Output of a DFT surrogate for materials that may not exist.

| Crystal | Symmetry | Method | Remark | Result |
|---|---|---|---|---|
| monolayer MoSi2N4 on Pt(100) | - | ML-r2SCAN+rVV10 | - | energy per unit area to separate the interface into unrelaxed slabs 0.58 J/m² |
| cubic Cd3Fe2Ge3O12 | Ia-3d | ML-r2SCAN+U | without LO-TO splitting | highest Γ-point phonon frequency 826 cm⁻¹ |